Machine-learning estimates, not calculations

- cubic SrMg(110) grown on monoclinic Ta6S(10-1): estimated r2SCAN+rVV10 work of separation (WoS) 1.86 J m-2
- cubic Ta3Al2C(100) grown on B20 PdGa(100): estimated r2SCAN+rVV10 work of separation (WoS) 3.49 J m-2
- trigonal CaMg2N2(10-11) grown on InSe(0001) (P-6m2): estimated r2SCAN+rVV10 work of separation (WoS) 0.44 J m-2
- rock-salt TbTe(100) grown on orthorhombic ScGe(111): estimated r2SCAN+rVV10 work of separation (WoS) 1.04 J m-2
- Re(0001) on top of BaO-terminated BaSnO3(001): estimated r2SCAN+rVV10 (remark: this method failed a lab check: a work of adhesion's change between two substrates) interfacial cleavage energy 0.93 J m-2
- cubic MgPd(111) grown on tetragonal SrMoO4(001): estimated r2SCAN+rVV10 (remark: this method failed a lab check: work of separation) work of separation (WoS) 0.93 J m-2
- hexagonal YB2(10-10) grown on tetragonal Bi2O2Se(103): estimated r2SCAN+rVV10 (remark: this method failed a lab check: work of separation) work of separation (WoS) 2.15 J m-2
- hexagonal Cd(10-10) grown on monoclinic V2Se9(110): estimated r2SCAN+rVV10 (remark: this method failed a lab check: work of separation) work of separation (WoS) 0.86 J m-2
- Ir(111) on VB(111) (CrB structure): estimated r2SCAN+rVV10 (remark: this method has passed no lab check, and failed one on pairs that react) interfacial cleavage energy 5.08 J m-2
- fcc Pd(100) grown on rock-salt LiF(100): estimated r2SCAN+rVV10 (remark: this method failed a lab check: work of separation) work of separation (WoS) 0.54 J m-2
- α-Pt2Si(100) grown on cubic TaIr3(100): estimated r2SCAN+rVV10 work of separation (WoS) 4.61 J m-2
- cubic PbTiO3(100) grown on tetragonal CuGaS2(110): estimated r2SCAN+rVV10 work of separation (WoS) 0.78 J m-2
- hexagonal La(0001) grown on tetragonal Zr2Ni(101): estimated r2SCAN+rVV10 work of separation (WoS) 2.47 J m-2
- P3121 IrGe4(0001) on F-43m ZnTe(110): estimated r2SCAN+rVV10 (remark: this method failed a lab check: work of separation) work of separation (WoS) 0.8 J m-2
- cubic SrTl(100) grown on fcc Pd(100): estimated r2SCAN+rVV10 work of separation (WoS) 3.28 J m-2
- P63/mcm Zr5Al3C(10-10) on P-4m2 Si3Ge(210) [diamond structure (310)]: estimated r2SCAN+rVV10 (remark: this method failed a lab check: work of separation) work of separation (WoS) 3.13 J m-2